{"compound": "orthorhombic CsGdZnTe3(130) surface", "space_group": "Cmcm, No. 63", "method": "ML-r2SCAN+rVV10", "ionization energy [eV]": 4.70}
{"compound": "trigonal CaInReO6(0001) surface", "space_group": "P-31c, No. 163", "method": "ML-r2SCAN", "ionization energy [eV]": 6.67}
{"compound": "orthorhombic Ce3Gd3Ru2O14(310) surface", "space_group": "Cmc21, No. 36", "method": "ML-r2SCAN", "ionization energy [eV]": 4.55}
{"compound": "Ac3AsS3", "space_group": "R3c", "system": "(11-20) surface", "method": "ML-r2SCAN+rVV10", "ionization energy [eV]": 4.36}
{"compound": "monoclinic Ca2Nb2V4O17(010) surface", "space_group": "P21/c, No. 14", "method": "ML-r2SCAN+rVV10", "ionization energy [eV]": 7.90}
{"compound": "IrSiP3", "space_group": "Pc", "system": "(010) surface", "method": "ML-r2SCAN", "ionization energy [eV]": 5.38}
{"compound": "CaSr3S4", "space_group": "Cmmm", "system": "(131) surface", "method": "ML-r2SCAN+rVV10", "ionization energy [eV]": 4.76}
{"compound": "Po2Se3Br", "space_group": "P-1", "system": "(01-1) surface", "method": "ML-r2SCAN+rVV10", "ionization energy [eV]": 5.77}
{"compound": "trigonal Ba2CaBe2P2O11(01-11) surface", "space_group": "P-3, No. 147", "method": "ML-r2SCAN", "ionization energy [eV]": 5.92}
{"compound": "Tl2PdS2", "space_group": "Immm", "system": "(103) surface", "method": "ML-r2SCAN+rVV10", "ionization energy [eV]": 4.47}
{"compound": "Rb3BaGe2Si2", "space_group": "Pnma", "system": "(001) surface", "method": "ML-r2SCAN", "ionization energy [eV]": 1.90}
{"compound": "orthorhombic Pb3O2Se(110) surface", "space_group": "Cmcm, No. 63", "method": "ML-r2SCAN+rVV10", "ionization energy [eV]": 4.49}
{"compound": "hexagonal monosodium phosphoramidate(10-10) surface", "space_group": "P63, No. 173", "method": "ML-r2SCAN", "ionization energy [eV]": 5.84}
{"compound": "BSbS4", "space_group": "I222", "system": "(011) surface", "method": "ML-r2SCAN+rVV10", "ionization energy [eV]": 6.09}
{"compound": "monoclinic C17H12I2N2O2(130) surface", "space_group": "C2, No. 5", "method": "ML-r2SCAN+rVV10", "ionization energy [eV]": 5.42}
{"compound": "orthorhombic ordered Th3Si0.5Ge0.5O8(121) surface", "space_group": "Imma, No. 74", "method": "ML-r2SCAN", "ionization energy [eV]": 6.18}